Estimated by a model fitted to DFT

Q: What does ML-predicted r²SCAN+rVV10 give for tetragonal Ti₅Te₄(110) on a monoclinic molybdenum dioxide (100) substrate?
A: The work of separation is 0.94 J/m².

Task: estimate the ML-predicted r²SCAN+rVV10 result for Cmcm CaAg(010) on Fm-3m ScSe(100).
Answer: work of separation 0.88 J/m²

Task: estimate the ML-predicted r²SCAN+rVV10 result for R-3m B13C2(0001) on Pm-3m HoHg(100).
Answer: work of separation 3.8 J/m²

Task: estimate the ML-predicted r²SCAN+rVV10 result for cubic strontium fluoride (111) on a tetragonal digallium pentatelluride (100) substrate.
Answer: work of separation 0.21 J/m²

Task: estimate the ML-predicted r²SCAN+rVV10 result for hexagonal SrPd₅(0001) on a bcc tungsten(100) substrate.
Answer: work of separation 4.99 J/m²

Task: estimate the ML-predicted r²SCAN+rVV10 result for cerium(001) on ditantalum silicide (112) (remark: this method has passed no lab check, and failed one on pairs that react).
Answer: work of separation 3.2 J/m²

Task: estimate the ML-predicted r²SCAN+rVV10 result for orthorhombic calcium sulfate (100) on a hexagonal gallium(II) sulfide (0001) substrate.
Answer: work of separation 0.24 J/m²

Task: estimate the ML-predicted r²SCAN+rVV10 result for fcc aluminum(110) on an orthorhombic nickel ferrite (100) [spinel (110)] substrate (remark: this method failed a lab check: work of separation).
Answer: work of separation 2.42 J/m²

Q: What does ML-predicted r²SCAN+rVV10 give for P63/mmc Mo2GaC(0001) on Fm-3m Fe3Si(110)?
A: The work of separation is 5.23 J/m².

Q: What does ML-predicted r²SCAN+rVV10 give for cubic iron rhodium (111) on a hexagonal YCu₅(112̄1) substrate?
A: The work of separation is 3.24 J/m².

Q: What does ML-predicted r²SCAN+rVV10 give for triclinic HZO(001) [baddeleyite (001)] on a cubic rubidium hexachlorotellurate (100) substrate?
A: The work of separation is 0.38 J/m².

Q: What does ML-predicted r²SCAN+rVV10 give for Pt₃Sn(111) on 4H-type silicon carbide (101̄0) (remark: this method failed its lab check)?
A: The work of separation is 3.42 J/m².

Q: What does ML-predicted r²SCAN+rVV10 give for orthorhombic copper monotelluride (001) on an orthorhombic strontium carbonate (101) substrate (remark: this method failed a lab check: work of separation)?
A: The work of separation is 0.22 J/m².

Q: What does ML-predicted r²SCAN+rVV10 give for copper(111) on ditantalum boride (101) (remark: this method has passed no lab check, and failed one on pairs that react)?
A: The work of separation is 3.91 J/m².

Task: estimate the ML-predicted r²SCAN+rVV10 result for R-3m PdCoO2(0001) on Fm-3m ScB12(110).
Answer: work of separation 4.86 J/m²

Q: What does ML-predicted r²SCAN+rVV10 give for cubic BaNbO₃(100) on a tetragonal iron platinum (100) substrate?
A: The work of separation is 2.79 J/m².

Q: What does ML-predicted r²SCAN+rVV10 give for Pmn21 WTe2(001) on P63/mmc Er(0001)?
A: The work of separation is 1.96 J/m².

Task: estimate the ML-predicted r²SCAN+rVV10 result for I4/mcm Mo5Ge3(100) on Pm-3m TiRu(100).
Answer: work of separation 3.47 J/m²

Task: estimate the ML-predicted r²SCAN+rVV10 result for cubic copper niobium sulfide (110) on a pyroxene-type BiGaO₃(001) substrate.
Answer: work of separation 0.69 J/m²

Q: What does ML-predicted r²SCAN+rVV10 give for Ce(111) on SnO2(101) (rutile structure) (remark: this method failed a lab check: a work of adhesion's change between two substrates)?
A: The work of separation is 5.94 J/m².

Task: estimate the ML-predicted r²SCAN+rVV10 result for Fm-3m RbBr(100) on P42/mnm FeF2(110).
Answer: work of separation 0.4 J/m²

Task: estimate the ML-predicted r²SCAN+rVV10 result for tetragonal niobium arsenide (001) on a trirutile magnesium bismuthate (100) substrate (remark: this method failed a lab check: work of separation).
Answer: work of separation 5.45 J/m²

Q: What does ML-predicted r²SCAN+rVV10 give for fcc palladium(110) on a tetragonal diiron boride (101) substrate?
A: The work of separation is 3.71 J/m².

Q: What does ML-predicted r²SCAN+rVV10 give for platinum(001) on tantalum monoboride (101) (remark: this method has passed no lab check, and failed one on pairs that react)?
A: The work of separation is 4.85 J/m².